Formula, Symmetry, System, Functional, Result
intermetallic Ni4CoRh5, P21/m, -, ML-r²SCAN, unscreened free-electron (Drude) plasma energy 5.44 eV
Na2Mn(SO4)F3, P-1, -, ML-r2SCAN+U shifted to the HSE06 gap, refractive index at a wavelength of 589 nm 1.57
Ag2TmTlSe4 (silver thulium thallium selenide), I-4, -, ML-r2SCAN+rVV10 and r2SCAN, highest longitudinal piezoelectric charge constant d 11.8 pC/N
Mo3AlO6 (molybdenum aluminum oxide), Cmmm, -, ML-r²SCAN, colour parameter L* 59.8
Y4Rh7P6 (yttrium rhodium phosphide), Im-3m, -, ML-r²SCAN, colour parameter L* 75.3
C6H7BrF2Se3Pb(100) surface, P21/c, from the bulk band edges, ML-r2SCAN+rVV10, CBM depth below vacuum 3.14 eV
Ba2In6AuCu, C2/m, -, ML-r²SCAN, electronic density of states N(EF) with SO coupling 0.409 per eV per atom
sodium orthogermanate (Na4GeO4), P21/c, -, ML-r²SCAN, average LO phonon energy 53.8 meV